A machine-learned model estimated all of the following values to approximate the stated functional; they are not calculations or measurements. Some random noise has been added.

Using ML-estimated HSE06, we find that the complex binding energy for neutral defects (positive means attraction) for In on Si's site next to Se on O's site in HfSiO4 (I41/amd) is 1.12 eV.
We report the ML-estimated HSE06 binding energy (positive if they attract) (between neutral defects) for a pair made of an interstitial ruthenium atom and a carbon substitutional on nitrogen in wurtzite gallium nitride as about 3.41 eV.
Evaluating the pair dissociation energy (energy needed to split the neutral pair into isolated neutral defects) for single-layer WSe2 with one palladium atom adsorbed on the sheet sitting right next to the Si_W substitutional defect with ML-estimated HSE06 gives 3.10 eV.
For the Sb_O–S_O pair in cassiterite (SnO2), ML-estimated HSE06 gives the binding energy (positive if they attract) (between neutral defects) as about -0.1 eV.
The predicted E_bind for neutral pair from neutral constituents (positive if bound) for nickel replacing indium complexed with yttrium replacing gallium (Ni_In–Y_Ga) in CuAu-type InGaAs2 (modeled as an ordered alloy), using ML-estimated HSE06, is 0.5 eV.
For niobium at the tungsten position next to interstitial hydrogen in 2H-tungsten diselenide, the Eb for neutral defects (energy released on pairing) expected from ML-estimated HSE06 is 1.4 eV.
For the Bi_C-Sc_i associate in zinc-blende SiC, the binding energy Eb (neutral pair from neutral constituents, positive if bound) at the ML-estimated HSE06 level of theory is 0.0 eV.
For reference, the ML-estimated HSE06 complex binding energy (neutral pair from neutral constituents, positive = bound) for Br on O's site next to N on O's site in alpha-quartz GeO2 (P3121) is 3.7 eV.
